# Machine-learning estimates for real and hypothetical materials (not simulated directly)

| formula | symmetry | method | remark | result |
|---|---|---|---|---|
| ruthenium zinc germanide (Ru$_{2}$ZnGe) | Fm$\bar{3}$m, No. 225 | ML-r²SCAN | - | predicted band-gap energy 0.00 eV |
| amorphous Al$_{51}$Ge$_{5}$Te$_{16}$Se$_{28}$ (at.%) | - | an ML model of a learned potential | - | mass density 3.93 g/cm³ |
| Ag(111) on GeO2(110) (rutile structure) | - | ML-r²SCAN+rVV10 | this method failed a lab check | ideal work of separation (W$_{sep}$) 1.02 J/m² |
| rubidium cerium indium arsenide (Rb$_{2}$CeIn$_{2}$As$_{4}$) | C2/m, No. 12 | ML-r²SCAN+rVV10 | - | electron band mass 21.1 mₑ |
| sodium arsenide (NaAs$_{15}$) | P$\bar{4}$b2, No. 117 | ML-r²SCAN+rVV10 | - | electron band mass 0.49 mₑ |
| HfSn/amorphous HfSiO$_{4}$ | - | ML-r²SCAN | a learned potential made the glass | unrelaxed work of separation 0.91 J/m² |
| Bi(NO$_{3}$)$_{3}$ | P2$_{1}$/c, No. 14 | ML-r²SCAN+rVV10 | - | shear modulus 11.2 GPa |
| Ag$_{3}$GaSiO$_{5}$ | Cc, No. 9 | ML-r²SCAN | - | E$_{form}$ -1.45 eV/atom |
| HfN(100)/ZnWO$_{4}$(110), lattice match 4 | - | ML-r²SCAN+rVV10 | this method failed a lab check | separation work 2.36 J/m² |
| TaSi$_{2}$Mo$_{12}$Pt | Pnma, No. 62 | ML-r²SCAN | - | E$_{form}$ -0.20 eV/atom |
| amorphous Al$_{30}$W$_{21}$S$_{49}$ (at.%) | - | ML-r²SCAN+rVV10 | a learned potential made the glass | per-atom formation energy -0.76 eV/atom |
| RhSn on H-terminated diamond(100) | - | ML-r²SCAN | - | interfacial energy 1.25 J/m² |